Approximate values: calculated results with some random noise added.

For Co migration by the vacancy mechanism in Ta (Im-3m, bcc, on Ta's site, paired with a vacancy of Ta), approximate r2SCAN gives the activation energy for diffusion as about 4.59 eV.
The approximate r2SCAN value of the activation energy for diffusion for silver-vacancy-assisted migration of silver-site nickel in Ag (silver) (Fm-3m, no. 225, fcc) is about 1.48 eV.
Our approximate r2SCAN estimate of the activation energy for diffusion for tungsten-vacancy-assisted migration of tungsten-site germanium in W (tungsten) (Im-3m, no. 229, bcc) is 5.22 eV.
Going by approximate r2SCAN, the activation energy for diffusion for molybdenum-vacancy-assisted migration of molybdenum-site gold in Mo (molybdenum) (Im-3m, no. 229, bcc) should be 4.14 eV.
We report the approximate r2SCAN activation energy for diffusion for molybdenum-vacancy-assisted migration of molybdenum-site silicon in Mo (molybdenum) (Im-3m, no. 229, bcc) as about 4.0 eV.
With exchange and correlation described by approximate r2SCAN, the activation energy for diffusion for Si migration by the vacancy mechanism in Ag (Fm-3m, fcc, on Ag's site, paired with a vacancy of Ag) is 1.2 eV.
The activation energy for diffusion for silver-vacancy-assisted migration of silver-site cobalt in Ag (silver) (Fm-3m, no. 225, fcc), according to approximate r2SCAN, is about 1.98 eV.
Entry for Ge migration by the vacancy mechanism in Ni (Fm-3m, fcc, on Ni's site, paired with a vacancy of Ni): approximate r2SCAN activation energy for diffusion = 3.1 eV.
In the case of ruthenium-vacancy-assisted migration of ruthenium-site aluminum in Ru (ruthenium) (P6₃/mmc, no. 194, hcp), the activation energy for diffusion from approximate r2SCAN is 4.8 eV.
The approximate r2SCAN value of the activation energy for diffusion for ruthenium-vacancy-assisted migration of ruthenium-site gallium in Ru (ruthenium) (P6₃/mmc, no. 194, hcp) is 5.03 eV.
With approximate r2SCAN, the activation energy for diffusion for niobium-vacancy-assisted migration of niobium-site germanium in Nb (niobium) (Im-3m, no. 229, bcc) is 2.90 eV.
Method: approximate r2SCAN; property: activation energy for diffusion; structure: tantalum-vacancy-assisted migration of tantalum-site gold in Ta (tantalum) (Im-3m, no. 229, bcc); value: about 4.18 eV.
For a system consisting of tungsten-vacancy-assisted migration of tungsten-site nickel in W (tungsten) (Im-3m, no. 229, bcc), the approximate r2SCAN activation energy for diffusion is about 4.88 eV.
Our approximate r2SCAN estimate of the activation energy for diffusion for platinum-vacancy-assisted migration of platinum-site magnesium in Pt (platinum) (Fm-3m, no. 225, fcc) is 1.5 eV.
If you need the activation energy for diffusion for cobalt-vacancy-assisted migration of cobalt-site tungsten in Co (cobalt) (P6₃/mmc, no. 194, hcp), approximate r2SCAN gives 2.39 eV.
Property: activation energy for diffusion; system: iridium-vacancy-assisted migration of iridium-site rhenium in Ir (iridium) (Fm-3m, no. 225, fcc); approximate r2SCAN value: about 4.71 eV.
